A fitted model's guesses for known or invented materials (not calculations):

Formula, Space group, Theory, Hyperbolic bandwidth [eV]
CuFeSr2Si2, "P-4m2, No. 115", ML-DFT (r2SCAN), 0.000
Pd3Ca2Si, "R-3m, No. 166", ML-DFT (r2SCAN), 0.000
RuRh5Ti2, "Pbam, No. 55", ML-DFT (r2SCAN), 0.000
Sm6Ga3Te3RuS6, "Cmcm, No. 63", ML-DFT (r2SCAN), 0.169